{"compound": "Ti19Se20 (titanium selenide)", "space_group": "#1", "system": "(100) surface plane", "method": "ML-r²SCAN", "work function [eV]": 3.99}
{"compound": "MoInB (molybdenum indium boride)", "space_group": "#63", "system": "(170) surface plane", "method": "ML-r²SCAN", "work function [eV]": 4.33}
{"compound": "HfFe4Sn", "space_group": "I4/mcm", "system": "(310) surface", "method": "ML-r2SCAN+rVV10", "work function [eV]": 4.19}
{"compound": "PrNiGe3", "space_group": "I4mm", "system": "(001) surface", "method": "ML-r²SCAN", "work function [eV]": 4.33}
{"compound": "Zr3Ir4C6 (zirconium iridium carbide)", "space_group": "#166", "system": "(10-11) surface plane", "method": "ML-r²SCAN", "work function [eV]": 4.37}
{"compound": "YFeB2 (yttrium iron boride)", "space_group": "#62", "system": "(001) surface plane", "method": "ML-r²SCAN", "work function [eV]": 3.15}
{"compound": "V5In4", "space_group": "I4/mmm", "system": "(301) surface", "method": "ML-r²SCAN", "work function [eV]": 4.35}
{"compound": "In3Se4", "space_group": "R-3m", "system": "(10-17) surface", "method": "ML-r²SCAN", "work function [eV]": 4.73}
{"compound": "intermetallic YAu2", "space_group": "#191", "system": "(10-12) surface plane", "method": "ML-r²SCAN", "work function [eV]": 3.54}
{"compound": "NaAu2As2 (sodium gold arsenide)", "space_group": "#12", "system": "(021) surface plane", "method": "ML-r2SCAN+rVV10", "work function [eV]": 4.20}
{"compound": "MnNb2Se6", "space_group": "C2/m", "system": "(201) surface", "method": "ML-r²SCAN", "work function [eV]": 5.35}
{"compound": "CRu2", "space_group": "I41/amd", "system": "(310) surface", "method": "ML-r²SCAN", "work function [eV]": 4.75}